Estimated by a model fitted to DFT

## Mo$_2$N(001) grown on Ba$_2$Nb$_5$O$_9$(001)
ML-r2SCAN+rVV10 results
work of separation: 3 J m-2

## F-43m Li2AgSb(110) on P42/mnm SnO2(110)
ML-r2SCAN+rVV10 results
work of separation: 1.79 J m-2

## InP(110) grown on Mg$_3$Nb$_6$O$_{11}$(01$\bar{1}$2)
ML-r2SCAN+rVV10 results
work of separation: 1.38 J m-2

## AgGaTe$_2$(101) grown on Rb$_3$AuO(110)
ML-r2SCAN+rVV10 results
work of separation: 0.48 J m-2

## I4/mcm V5Si3(100) on Fm-3m PbTe(100)
ML-r2SCAN+rVV10 results
remark: this method failed a lab check: work of separation
work of separation: 2.27 J m-2

## film of Os(0001) on V-terminated VB$_2$(0001) (aluminium diboride type)
ML-r2SCAN+rVV10 results
remark: this method has passed no lab check, and failed one on pairs that react
work of separation: 6.11 J m-2

## P-6m2 WN(0001) on R-3c AlF3(01-12)
ML-r2SCAN+rVV10 results
remark: this method failed a lab check: work of separation
work of separation: 0.61 J m-2

## Ta$_2$C(01$\bar{1}$1) grown on Pt$_3$Si(10$\bar{1}$)
ML-r2SCAN+rVV10 results
work of separation: 3.66 J m-2

## CuAu(110) grown on HfTe$_5$(010)
ML-r2SCAN+rVV10 results
work of separation: 0.8 J m-2

## CaMg$_2$Sb$_2$(0001) grown on BaMg$_2$As$_2$(0001)
ML-r2SCAN+rVV10 results
work of separation: 1.56 J m-2

## I4/mmm Pt2Si(100) on R-3m MoB2(10-14)
ML-r2SCAN+rVV10 results
work of separation: 3.34 J m-2

## V$_3$B$_4$(110) grown on SiC$_2$N$_4$(100)
ML-r2SCAN+rVV10 results
remark: this method failed a lab check: work of separation
work of separation: 1.72 J m-2

## NiB(010) grown on BaS(100)
ML-r2SCAN+rVV10 results
remark: this method failed a lab check: work of separation
work of separation: 0.71 J m-2

## tetragonal BaTiO$_3$(210) grown on SrIn$_2$P$_2$(10$\bar{1}$0)
ML-r2SCAN+rVV10 results
work of separation: 0.71 J m-2

## V$_3$Sn(100) grown on Ba$_3$GeO(010)
ML-r2SCAN+rVV10 results
remark: this method failed a lab check: work of separation
work of separation: 1.47 J m-2

## I4/mcm Hf2Ge(211) on I4/mcm Ir3Si(110)
ML-r2SCAN+rVV10 results
work of separation: 5.65 J m-2

## Mn$_3$Ga(001) grown on NdGaO$_3$(001)
ML-r2SCAN+rVV10 results
remark: this method failed a lab check: work of separation
work of separation: 2.02 J m-2

## Im-3m W(100) on Pm-3m TbMg(100)
ML-r2SCAN+rVV10 results
work of separation: 3.49 J m-2

## Pm-3m LaPb3(100) on R-3c LaCuO3(01-12)
ML-r2SCAN+rVV10 results
work of separation: 4.36 J m-2

## film of AgMg(110) on Ti-terminated Ti$_2$SC(0001) (211 MAX type)
ML-r2SCAN+rVV10 results
remark: this method has passed no lab check, and failed one on pairs that react
work of separation: 2.85 J m-2

## film of AgMg(110) on MoB(110) (α-MoB type)
ML-r2SCAN+rVV10 results
remark: this method has passed no lab check, and failed one on pairs that react
work of separation: 2.48 J m-2

## film of Ir(001) on BaSO$_4$(100) (baryte type)
ML-r2SCAN+rVV10 results
remark: this method failed a lab check: a work of adhesion's change between two substrates
work of separation: 0.7 J m-2

## FeRh(110) grown on LaNi$_2$(110)
ML-r2SCAN+rVV10 results
work of separation: 3.32 J m-2

## P213 RhSi(100) on P-1 HfZrO4(001) [baddeleyite (001)]
ML-r2SCAN+rVV10 results
remark: this method failed a lab check: work of separation
work of separation: 1.17 J m-2

## Pd(110) grown on TaNi$_3$(001)
ML-r2SCAN+rVV10 results
work of separation: 3.88 J m-2

## Y$_2$C$_3$(100) grown on hexagonal NbN(10$\bar{1}$2)
ML-r2SCAN+rVV10 results
work of separation: 3.54 J m-2

## Ca(100) grown on TiO(20$\bar{1}$)
ML-r2SCAN+rVV10 results
work of separation: 1.57 J m-2

## film of Ti(0001) on Mo-terminated SrMoO$_3$(001) (cubic perovskite type)
ML-r2SCAN+rVV10 results
remark: this method has passed no lab check, and failed one on pairs that react
work of separation: 4.1 J m-2

## Mo$_3$Si(111) grown on Sc$_2$O$_2$S(0001)
ML-r2SCAN+rVV10 results
remark: this method failed a lab check: work of separation
work of separation: 1.95 J m-2

## P213 RuSi(110) on Pm-3m CsPbF3(110)
ML-r2SCAN+rVV10 results
work of separation: 0.91 J m-2

## P-62m Yb3Si5(10-11) on Fm-3m NbN(100)
ML-r2SCAN+rVV10 results
work of separation: 1.35 J m-2

## TiN(100) grown on ZnIn$_2$Te$_4$(001)
ML-r2SCAN+rVV10 results
remark: this method failed a lab check: work of separation
work of separation: 1.01 J m-2